According to ML-r2SCAN meta-GGA, AlBO3 (space group Pna21) has a m_h of 7.0 m0.
At the ML-r2SCAN+rVV10 level, C9H11Cl2NO2 (space group P-1) shows a m_h of 8.6 m0.
According to ML-r2SCAN+rVV10, Rb2GaPS4 (space group P-1) has a m_h of 4.1 m0.
At the ML-r2SCAN+rVV10 level, ordered Cs0.5Rb0.5SrAs0.5P0.5 (space group P-1) shows a m_h of 3.2 m0.
At the ML-r2SCAN meta-GGA level, Ca3RuO6 (space group R-3) shows a m_h of 6.1 m0.
At the ML-r2SCAN+rVV10, averaged at 300 K level, LiZrO3 (space group R3c) shows a ⟨m_h*⟩ of 3.7 m0.
At the ML-HSE06 with spin-orbit coupling where it matters, averaged at 300 K, over all directions level, GeSi4H2 (space group P3m1) shows an average effective mass of holes with the HSE06 hybrid functional of 0.39 m0.
At the ML-r2SCAN+rVV10 level, CsNaLiAs (space group P21/m) shows a m_h of 1.55 m0.